{"compound": "I4/m Ti5Se4(110) on P-6m2 MoP(0001)", "method": "ML-r2SCAN+rVV10", "work function difference (Ti5Se4 minus MoP) [eV]": -0.62}
{"compound": "Er(10-11) grown on WC(10-10)", "method": "ML-r2SCAN+rVV10", "work function difference (Er minus WC) [eV]": -2.15}
{"compound": "HfB2(11-20) grown on Cu(100)", "method": "ML-r2SCAN+rVV10", "work function difference (HfB2 minus Cu) [eV]": -0.19}
{"compound": "Na(110) grown on Nb2B3(111)", "method": "ML-r2SCAN+rVV10", "work function difference (Na minus Nb2B3) [eV]": -1.55}
{"compound": "Li(110) grown on Zr5Al3C(10-11), lattice match 2", "method": "ML-r2SCAN+rVV10", "work function difference (Li minus Zr5Al3C) [eV]": -0.52}
{"compound": "Zr2Ni(110) grown on RuO2(110)", "method": "ML-r2SCAN+rVV10", "work function difference (Zr2Ni minus RuO2) [eV]": -2.11}
{"compound": "AuSn(0001) grown on TmAu(100)", "method": "ML-r2SCAN+rVV10", "work function difference (AuSn minus TmAu) [eV]": 1.07}
{"compound": "HfTe5(010) grown on Zr(0001)", "method": "ML-r2SCAN+rVV10", "work function difference (HfTe5 minus Zr) [eV]": 0.10}